A fitted model's guesses for real and hypothetical materials (not calculations):

[ML-DFT-HSE06] BaS2 in I4/mmm, (110) surface, from the bulk band edges: ionization potential (IP) = 4.54 eV
[ML-r2SCAN with HSE06 band edges] Ba4Nb2O12Te in R3m, #160, K substituting for Ba (remark: further charges may be stable): ε(0/-) − Ev = 0.85 eV
[ML-r2SCAN+rVV10] bilayer WFeCl5 (remark: this method failed a lab check): W_sep = 0.214 J m-2
[ML-r2SCAN on a learned potential's paths] BaPt5 in P6/mmm, #191, Pt vacancy migration, path: the easiest: diffusion barrier = 1.85 eV
[ML-HSE06 with spin–orbit coupling] GaAs1−xPx (x = 0.1875)–InxGa1−xP (x = 0.25) heterointerface on a (001) GaAs substrate (remark: this method failed a lab check): electron barrier from GaAs0.8125P0.1875 into In0.25Ga0.75P = 0.14 eV
[ML-DFT-r2SCAN] CoPtSr6 in P-31c, #163: heat of formation = -0.18 eV per atom
[ML-r2SCAN+rVV10] glassy 59SiO2·31ZrO2·10TeO2 (remark: a learned potential made the glass): elastic modulus = 69 GPa
[ML-DFT-r2SCAN] BiLi12Mg2Mo3Pd24 in Cm, #8: bulk resistivity at room temperature = 35.5 uOhm cm